Mn3Se2S [Pmmn]; ML-r2SCAN+rVV10; bulk modulus K 40.8 GPa
Ta(110) on PbWO4(101) (scheelite structure); ML-r2SCAN+rVV10 with HSE06 band edges; ΦBn 1.28 eV
La2CuGaS5 [#36], hydrogen at an interstitial site; an ML model of the study of a defect (r2SCAN+rVV10, against HSE06's band edges) (remark: further charges may be stable); ΔEf of the defect at midgap under optimal growth conditions for its formation 1.24 eV
GaScSb2 [P-4m2]; ML-HSEsol (remark: without LO-TO splitting); highest phonon wavenumber at q = 0 (without LO–TO splitting) 251 cm-1
Zr4Pt2C (111) [#227]; ML-r2SCAN+rVV10; WF 3.58 eV
Zn3P2O8 [#64]; ML-r2SCANh; high-frequency dielectric constant 2.92
ZnCuO2 [#2]; ML-r2SCAN meta-GGA; hole effective mass 2.25 mₑ
In0.5Ga0.5As0.5Sb0.5/Al0.5625Ga0.4375P0.3125Sb0.6875 on Al0.4375Ga0.5625As0.5625Sb0.4375(110); ML-HSE06 + SOC (remark: this method failed a lab check); valence band offset (In0.5Ga0.5As0.5Sb0.5 relative to Al0.5625Ga0.4375P0.3125Sb0.6875) 0.34 eV
amorphous Si64Li21B15 oxide; ML-r2SCAN meta-GGA (remark: a learned potential made the glass); zero-frequency dielectric constant 4.70
Na2(NH3)H2 [#8]; ML-r2SCAN+rVV10; predicted bandgap 3.46 eV
ZrH2(101)/Ca2SiO4(100) stack; ML-r2SCAN+rVV10 with HSE06 band edges (remark: this method failed a lab check); ΦBn 1.89 eV
Ac4GeMn3O12 [Pmma]; ML-r2SCAN+U; ΔHf -2.98 eV per atom